Estimated by a model fitted to DFT

Task: estimate the ML-HSE result for a complex of a Si atom occupying a Ga lattice site and an I atom occupying a N lattice site in wurtzite GaN.
Answer: binding energy of the complex (Fermi level at the valence band maximum, positive = bound) -1.13 eV

Task: estimate the estimated HSE result for a complex of an interstitial K atom and a C atom occupying an O lattice site in baddeleyite-type HfO2.
Answer: binding energy of the complex (C_O[3+] + K_i[1+] ⇌ (C_O–K_i)[4+], positive = bound) -0.4 eV

Q: What does ML-predicted HSE give for a complex of a Si interstitial and a substitutional C impurity in diamond cubic Si (Fd-3m)?
A: The binding energy of the complex (Fermi level at the valence band maximum, positive = bound) is 0.77 eV.